Surrogate-model predictions

{"formula": "hexagonal Nd(0001)/cubic PrN(100) interface", "xc": "estimated r2SCAN+rVV10", "remark": "this method failed a lab check: work of separation", "work of separation per unit area [J/m²]": 1.5}
{"formula": "Fe(110)/SiO₂(001) (α-cristobalite structure) interface", "xc": "estimated r2SCAN+rVV10", "remark": "this method failed a lab check: a work of adhesion's change between two substrates", "interface separation energy [J/m²]": 2.3}
{"formula": "trigonal IrGe₄(10-10)/β-Ba₂TiO₄(001) interface", "xc": "estimated r2SCAN+rVV10", "remark": "this method failed a lab check: work of separation", "work of separation per unit area [J/m²]": 1.1}
{"formula": "Fm-3m Al(100) on I41md NbP(001)", "xc": "estimated r2SCAN+rVV10", "work of separation per unit area [J/m²]": 3.6}
{"formula": "FeB-type ZrGe(010)/fcc Ni(111) interface", "xc": "estimated r2SCAN+rVV10", "work of separation per unit area [J/m²]": 3.7}
{"formula": "tetragonal Nb₅Ge₃(110)/orthorhombic RuP₂(010) interface", "xc": "estimated r2SCAN+rVV10", "remark": "this method failed a lab check: work of separation", "work of separation per unit area [J/m²]": 3.5}
{"formula": "Pnma Pt2Ge3(100) on I41/amd Sn(110)", "xc": "estimated r2SCAN+rVV10", "work of separation per unit area [J/m²]": 2.1}
{"formula": "Fm-3m LaMg3(111) on Pnma Fe3C(010)", "xc": "estimated r2SCAN+rVV10", "work of separation per unit area [J/m²]": 2.4}
{"formula": "monoclinic Gd₃BiO₃(100)/antifluorite K₂Te(110) interface", "xc": "estimated r2SCAN+rVV10", "work of separation per unit area [J/m²]": 0.7}
{"formula": "bcc Mo(100)/tetragonal Mo₂B(101) interface", "xc": "estimated r2SCAN+rVV10", "work of separation per unit area [J/m²]": 5.6}
{"formula": "monoclinic TaAs₂(10-1)/hexagonal La(0001) interface", "xc": "estimated r2SCAN+rVV10", "work of separation per unit area [J/m²]": 2.7}
{"formula": "CuPd(110)/Si₂N₂O(110) (sinoite type) interface", "xc": "estimated r2SCAN+rVV10", "remark": "this method failed its lab check", "interface separation energy [J/m²]": 1.9}
{"formula": "cubic AuZn(110)/A15 Cr₃Si(100) interface", "xc": "estimated r2SCAN+rVV10", "work of separation per unit area [J/m²]": 3}
{"formula": "orthorhombic PdSi(011)/orthorhombic BaPdS₂(010) interface", "xc": "estimated r2SCAN+rVV10", "remark": "this method failed a lab check: work of separation", "work of separation per unit area [J/m²]": 1.5}
{"formula": "C15 YPt₂(100)/pyrite-type RuSe₂(100) interface", "xc": "estimated r2SCAN+rVV10", "remark": "this method failed a lab check: work of separation", "work of separation per unit area [J/m²]": 2}
{"formula": "P-421m BaSe3(001) on R-3c LaAlO3(01-12)", "xc": "estimated r2SCAN+rVV10", "work of separation per unit area [J/m²]": 0.5}
{"formula": "antifluorite Ir₂P(100)/tetragonal CuGaS₂(110) interface", "xc": "estimated r2SCAN+rVV10", "remark": "this method failed a lab check: work of separation", "work of separation per unit area [J/m²]": 2.1}
{"formula": "cubic SrPd₂(100)/fcc Au(110) interface", "xc": "estimated r2SCAN+rVV10", "work of separation per unit area [J/m²]": 2.8}
{"formula": "hexagonal Co(0001)/wurtz-stannite Cu₂HgSiSe₄(010) interface", "xc": "estimated r2SCAN+rVV10", "remark": "this method failed a lab check: work of separation", "work of separation per unit area [J/m²]": 1.6}
{"formula": "tetragonal PtS(101)/orthorhombic antiperovskite Sr₃SiO(001) interface", "xc": "estimated r2SCAN+rVV10", "work of separation per unit area [J/m²]": 1.9}
{"formula": "tetragonal AgYTe₂(100)/rock-salt NaH(100) interface", "xc": "estimated r2SCAN+rVV10", "work of separation per unit area [J/m²]": 0.2}
{"formula": "I41/amd Sn(100) on Fm-3m Cs2GeF6(110)", "xc": "estimated r2SCAN+rVV10", "remark": "this method failed a lab check: work of separation", "work of separation per unit area [J/m²]": 0.3}
{"formula": "orthorhombic ZrGe₂(021)/orthorhombic Pd₃B(001) interface", "xc": "estimated r2SCAN+rVV10", "work of separation per unit area [J/m²]": 2.5}
{"formula": "α-Ti₃AlC₂(0001)/cubic HfB₁₂(111) interface", "xc": "estimated r2SCAN+rVV10", "work of separation per unit area [J/m²]": 8.4}
{"formula": "tetragonal MnO₂(110)/tetragonal CuInSe₂(101) interface", "xc": "estimated r2SCAN+rVV10", "work of separation per unit area [J/m²]": 1.2}
{"formula": "rhombohedral Ba₃As₂O₈(0001)/hexagonal perovskite Ba₅Nb₄O₁₅(0001) interface", "xc": "estimated r2SCAN+rVV10", "work of separation per unit area [J/m²]": 1.5}
{"formula": "I4/m Ti5Te4(110) on Cmc21 Gd3GaO6(110)", "xc": "estimated r2SCAN+rVV10", "remark": "this method failed a lab check: work of separation", "work of separation per unit area [J/m²]": 0.8}
{"formula": "hexagonal AuSn(0001)/trigonal TiTe₂(0001) interface", "xc": "estimated r2SCAN+rVV10", "work of separation per unit area [J/m²]": 0.9}
{"formula": "C2/m BaBiO3(111) on P-4m2 InGaSb2(112) [zincblende (110)]", "xc": "estimated r2SCAN+rVV10", "work of separation per unit area [J/m²]": 1.5}
{"formula": "hexagonal Co(10-10)/fcc Au(111) interface", "xc": "estimated r2SCAN+rVV10", "work of separation per unit area [J/m²]": 3.1}
{"formula": "orthorhombic BaTiO₃(100)/trirutile MgSb₂O₆(001) interface", "xc": "estimated r2SCAN+rVV10", "work of separation per unit area [J/m²]": 2}
{"formula": "cubic KZnF₃(110)/monoclinic Ba₃As₁₄(010) interface", "xc": "estimated r2SCAN+rVV10", "work of separation per unit area [J/m²]": 0.7}